Surrogate-model predictions for possibly hypothetical materials:

- KRaAs (Pnma): ML-r2SCAN+rVV10 estimated bandgap 1.09 eV
- WSbOF9 (001) surface (P4/n, tetragonal), from the bulk band edges: ML-DFT (r2SCAN) ionization energy 10.68 eV
- ZnTiTe3 (R-3, rhombohedral), Te vacancy (V_Te) diffusion, ion charge: -2, path: the easiest: ML-r2SCAN on a learned potential's paths migration energy barrier 0.82 eV
- Si18.8Al12Sc5.4O63.8 glass: ML-hybrid DFT (HSE06) (remark: a learned potential made the glass) estimated gap with tail states 5.63 eV
- Hf20.1Al7.8Nb3.4Si2.7O65.9 glass: ML-r2SCAN+rVV10 (remark: a learned potential made the glass) formation energy per atom -3.46 eV per atom
- Pt with Al in solid solution (800 K): ML-DFT (r2SCAN) GB segregation free energy 0.00 eV
- GaGeAs (Pmn2_1, orthorhombic), substitutional N impurity at the As site (N_As): ML-hybrid DFT (HSE06) (remark: further charges may be stable) (0/−1) level relative to the valence band maximum 0.92 eV
- BiOCl monolayer/Tl(10-10): ML-r2SCAN+rVV10 work per unit area to rigidly separate the interface 0.30 J m⁻²
- bilayer of NbTe2Br2: ML-r2SCAN+rVV10 (remark: this method failed a lab check) reversible work of separation per unit interface area 0.239 J m⁻²
- Ba3Rh2Pd2Ge4 (Immm, orthorhombic): ML-DFT (r2SCAN) unscreened plasma frequency 2.78 eV
- glassy tungsten-boron (88 at.% W and 12 at.% B): ML-DFT (r2SCAN) (remark: a learned potential made the glass; the modulus is about 15% above a fully relaxed glass's) Young modulus 244 GPa
- HgCd3Te4 (P-43m, cubic), neutral Cd monovacancy (V_Cd), at the Cd-rich extreme: ML-r2SCAN+rVV10 energy of formation 2.46 eV
- Pd(100) (Fm-3m) on top of CuBS2(103) (I-42d): ML-r2SCAN+rVV10 with HSE06 band edges (remark: this method failed a lab check) Schottky barrier to the conduction band 1.60 eV
- TlSbSiO6 (P4_2nm, tetragonal): ML-DD-r2SCANH with spin-orbit coupling estimated bandgap 3.10 eV
- amorphous Al45Ba30Mg16Si9 oxynitride with 16% N: ML-r2SCAN+rVV10 (remark: a learned potential made the glass) Young modulus 83 GPa
- Al21Hf18.6O43.5N16.9 glass: ML-r2SCAN+rVV10 (remark: a learned potential made the glass) formation energy per atom -2.87 eV per atom